Estimates from a network trained on simulations for known or invented materials (not first-principles results)

* Ti8Bi5N [I-4]: ML-r²SCAN+rVV10 plasma frequency ω$_{p}$ 1.20 eV